Estimated by a model fitted to DFT

1. HfO2 (space group Pca21), Mg on Hf's site next to interstitial O: ML-DFT-HSE06 association energy (Mg_Hf^2- + O_i^2- ⇌ (Mg_Hf-O_i)^4-, energy released on pairing) -0.19 eV